ML-r2SCAN+rVV10 predicts that the (101) face of orthorhombic CsMo<sub>3</sub>Bi [Cmcm] has a surface energy of 0.58 J/m2.